Estimates, from a fitted model

# ML-estimated band gap [eV]; ML-estimated bulk modulus B [GPa]; ML-estimated melting point [kelvin]; ML-estimated static dielectric constant
SnPbSe3 is 0.66, 36, 950, 40.3
GaAs0.9N0.1 is 1.13, 79, 1400, 13.5
KGa5S8 is 3.34, 35, 1300, 9.7
Se1.7S0.3O5 is 4.01, 23, 450, 9.6
Pmn2_1 Cu1.93Sr0.392Zn0.588Si1.03Se4 is 2.25, 68, 1200, 9.9
K0.9Na0.1SnAs is 0.71, 29, 910, 13.4
Li2Cd0.4Hg0.6SnS4 is 2.49, 40, 1100, 9.1
Sb2S1.23Se1.77 is 1.31, 29, 830, 82